Neural-network predictions for possibly hypothetical materials (not first-principles results).

We ran ML-HSE06 hybrid DFT on Al2O3–SiO2–TiO2 glass (68.1 mol% Al2O3, 26.9 mol% SiO2, 5 mol% TiO2) (remark: a learned potential made the glass) and found that its predicted E_gap (incl. tail states) is 4.72 eV.
We ran ML-HSE06 hybrid DFT on amorphous Mg33Si30Al21La16 oxide (remark: a learned potential made the glass) and found that its predicted E_gap (incl. tail states) is 5.43 eV.
When Ga0.55La0.45O1.23N0.18 glass is calculated with ML-r2SCAN meta-GGA (remark: a learned potential made the glass), the predicted E_gap (incl. tail states) is 3.05 eV.
We ran ML-r2SCAN meta-GGA on MgO–GeO2–Ta2O5 glass (57.3 mol% MgO, 30.3 mol% GeO2, 12.4 mol% Ta2O5) (remark: a learned potential made the glass) and found that its predicted E_gap (incl. tail states) is 3.87 eV.
We ran ML-r2SCAN+D3 on amorphous Sb23As2Te28S47 (remark: a learned potential made the glass) and found that its predicted E_gap (excl. tail states) is 1.16 eV.
We ran ML-r2SCAN+D3 on Ge35Sb24Se41 glass (at.%) (remark: a learned potential made the glass) and found that its predicted E_gap (excl. tail states) is 1.18 eV.
When Si0.73Sc0.27O1.7N0.11 glass is calculated with ML-HSE06 hybrid DFT (remark: a learned potential made the glass), the predicted E_gap (incl. tail states) is 4.97 eV.
We ran ML-r2SCAN+D3 on Si24Te28Se48 glass (at.%) (remark: a learned potential made the glass) and found that its predicted E_gap (excl. tail states) is 1.63 eV.